| formula | functional | remark | valence-band edge of In0.1875Ga0.8125As0.75Sb0.25 above that of In0.375Al0.5Ga0.125As [eV] |
|---|---|---|---|
| In0.1875Ga0.8125As0.75Sb0.25/In0.375Al0.5Ga0.125As on In0.25Al0.75As(001) | ML-HSE06 + spin-orbit coupling | this method failed a lab check | 0.6 |